{"formula": "Ti2AuHf", "sg": "Fmm2, orthorhombic", "xc": "ML-r2SCAN", "longitudinal sound velocity vL [km/s]": 4.41}
{"formula": "La2SSe2", "sg": "Immm, orthorhombic", "case": "at 300 K", "xc": "ML-r2SCAN+rVV10", "median mean free path (MFP) of heat-conducting phonons [nm]": 24.8}
{"formula": "MnCu2GeSeS3", "sg": "P21, monoclinic", "xc": "ML-r2SCAN", "max. thickness-mode k² [%]": 0.18}
{"formula": "SiW2O6", "sg": "Pmn21, orthorhombic", "xc": "ML-r2SCAN+U", "Young's modulus [GPa]": 275}
{"formula": "CaZrS3O12", "sg": "R3c, rhombohedral", "xc": "ML-r2SCAN", "thin-film piezo coefficient e31f (max.) [C/m²]": 0.130}
{"formula": "GaIn11Bi12S36", "sg": "Pm, monoclinic", "xc": "ML-HSE06+D3", "magnetic moment per atom [μB/atom]": 0.000}
{"formula": "ThFe2", "sg": "P6/mmm", "xc": "ML-r2SCAN", "lowest bare plasma energy over all polarisations [eV]": 2.94}
{"formula": "Cu2Ti4Si2B", "sg": "I4/mmm, tetragonal", "xc": "ML-r2SCAN", "ρλ product along the least favorable axis [×10⁻¹⁶ Ω m²]": 22.2}